Source of all values: a machine-learned model estimating the named method's output, not calculations or measurements. Some random noise has been added.

If ML-r2SCAN is used for interstitial Al at the plane of contact between HfSi2 (C49) and SiGe(001) (remark: an idealized interface), the resulting segregation energy is -2.6 eV.
The table lists the ML-r2SCAN impurity-modified work of separation for the Cu(001)/fluorite-type CaF2(111) junction incorporating Cr impurities at 6.6e14 cm⁻² (remark: not checked against measurements) as about 0.5 J/m2.
The neutral binding energy (referenced to the two isolated neutral defects, positive if pairing is favoured) that ML-HSE06 assigns to the Mn interstitial with one Al atom in place of a host Ge atom as its nearest neighbour in SiGe (F-43m) is 1.6 eV.
The ML-HSE06 value of the defect binding energy (pair and separate parts all uncharged, positive means bound) for substitutional Hf on the Ge site and one vanadium atom in place of a host Si atom in adjacent positions in the SiGe, ordered as zinc blende (the real alloy is random) lattice is about 2.2 eV.
As for substitutional P on the S site adjacent to the Cd_Zn substitutional defect in ZnS (F-43m), the pair binding strength (energy by which the neutral pair lies below its separate neutral constituents) with ML-HSE06 comes out at 0.7 eV.
The value we adopt for the ML-r2SCAN segregation energy per atom (most stable interface position minus a position inside the semiconductor) of the Ti interstitial at an interface site in the Mo/Si(110) stack (remark: an idealized interface) is about -2.71 eV.
Result for Bi on the Ge sublattice sitting between the ZrGe film and the Ge(110) surface (remark: an idealized interface), ML-r2SCAN level, segregation energy per dopant atom: about -1.1 eV.
When the 1NN complex of one Si atom in place of a host In atom with interstitial C in In0.5Ga0.5As, with In and Ga in alternate (001) planes (the real alloy is mostly random) is treated with ML-HSE06, the neutral binding energy (referenced to the two isolated neutral defects, positive if pairing is favoured) is 1.0 eV.
The table lists the ML-r2SCAN dopant segregation energy for a single S atom replacing Si at the junction of Mo and SiGe(001) (remark: an idealized interface) as -2.9 eV.
In the ML-r2SCAN description of the Mo3Si/Ge(110) interface with interstitial Mo (remark: an idealized interface), the minimum segregation energy (interface minus semiconductor interior, at the most favourable site) is -3.34 eV.
For a single N interstitial at the interface of SiGe(110) with an overlayer of GdSi (FeB type) (remark: an idealized interface), we find the ML-r2SCAN interface segregation energy to be about -4.49 eV.
